Compound; Theory; Estimated second layer's gap [eV]
interface of In0.0625Ga0.9375Sb with AlP, pseudomorphic on In0.75Al0.25As(001); ML-HSE06 + SOC; 1.1
interface of Al0.1875Ga0.8125As0.0625P0.9375 with GaP, pseudomorphic on GaAs0.5625P0.4375(001); ML-HSE06 + SOC; 1.8
Hg0.6875Zn0.3125S0.0625Te0.9375/Hg0.6875Cd0.3125Te on CdTe(001); ML-HSE06 + SOC; 0.15
GaAs0.125Sb0.875/Zn0.5Mg0.5Te on In0.25Al0.75Sb(001); ML-HSE06 + SOC; 2.3
interface of In0.875Al0.125P with In0.875Ga0.125As, pseudomorphic on InAs0.25P0.75(001); ML-HSE06 + SOC; 0.37
interface of In0.9375Ga0.0625N with GaN, pseudomorphic on Al0.1875Ga0.8125N(0001); ML-HSE06 + SOC; 3.2
interface of In0.6875Al0.0625Ga0.25As0.6875P0.3125 with Al0.0625Ga0.9375As0.0625Sb0.9375, pseudomorphic on In0.75Al0.25As(001); ML-HSE06 + SOC; 0.7
interface of InAs with GaAs0.375P0.625, pseudomorphic on GaAs(001); ML-HSE06 + SOC; 1.7
interface of In0.125Al0.4375Ga0.4375As with AlAs0.75Sb0.25, pseudomorphic on InP(110); ML-HSE06 + SOC; 1.6
interface of Al0.4375Ga0.5625As with In0.3125Ga0.6875P, pseudomorphic on GaAs(001); ML-HSE06 + SOC; 2.0
In0.1875Ga0.8125As/Si on Si(001); ML-HSE06 + SOC; 1.2
interface of AlAs0.25Sb0.75 with In0.3125Ga0.6875As0.125P0.875, pseudomorphic on AlAs0.25Sb0.75(001); ML-HSE06 + SOC; 0.62